Calculated results with some random noise added

Q: What does approximate DFT-r2SCAN give for Hf migration by the interstitial mechanism in ZrSiO4 (I41/amd) (zircon-type, charge +2) (remark: In r2SCAN a form with the displaced host atom further from the guest, or the host further rearranged, lies up to 0.1 eV below the lowest compact form)?
A: The migration barrier along [0 0 1] is 0.96 eV.